Estimates from a network trained on simulations for possibly hypothetical materials.

Crystal & Method & Remark & Electron barrier from the first layer into the second [eV] \\
\hline
SrGeO$_{3}$/Ba$_{x}$Pb$_{1-x}$TiO$_{3}$ (x = 0.5) heterojunction (substrate: Ba$_{0.5}$Sr$_{0.5}$TiO$_{3}$(001)) & an ML model of a dielectric-dependent hybrid+SOC & this method failed a lab check & 1.20 \\
La0.5Y0.5ScO3/PbSnO3 on NaTa0.75Nb0.25O3(001) & an ML model of a dielectric-dependent hybrid+SOC & this method failed a lab check & -2.71 \\
β-(Al$_{x}$Ga$_{1-x}$)$_{2}$O$_{3}$ (x = 0.75)/β-Al$_{1.25}$In$_{0.5}$Ga$_{0.25}$O$_{3}$ heterojunction (substrate: β-Al$_{0.25}$In$_{0.25}$Ga$_{1.5}$O$_{3}$(010)) & an ML model of a dielectric-dependent hybrid+SOC & this method failed a lab check & -1.00 \\
PbHfO$_{3}$/Ba$_{x}$Sr$_{1-x}$ZrO$_{3}$ (x = 0.5) heterojunction (substrate: PbZrO$_{3}$(001)) & an ML model of a dielectric-dependent hybrid+SOC & this method failed a lab check & 1.00 \\
Ca0.5Pb0.5HfO3/LaAlO3 on Ba0.5Sr0.5Zr0.25Ge0.75O3(001) & an ML model of a dielectric-dependent hybrid+SOC & this method failed a lab check & -0.01 \\
LaGa$_{x}$Sc$_{1-x}$O$_{3}$ (x = 0.75)/BaSnO$_{3}$ heterojunction (substrate: BaSnO$_{3}$(001)) & an ML model of a dielectric-dependent hybrid+SOC & this method failed a lab check & -3.45 \\
La$_{0.5}$Y$_{0.5}$Sc$_{0.75}$Lu$_{0.25}$O$_{3}$/BaZrO$_{3}$ heterojunction (substrate: PbZrO$_{3}$(001)) & an ML model of a dielectric-dependent hybrid+SOC & this method failed a lab check & -1.40 \\
BiScO$_{3}$/Ba$_{x}$Sr$_{1-x}$TiO$_{3}$ (x = 0.5) heterojunction (substrate: SrTiO$_{3}$(001)) & an ML model of a dielectric-dependent hybrid+SOC & this method failed a lab check & -0.94 \\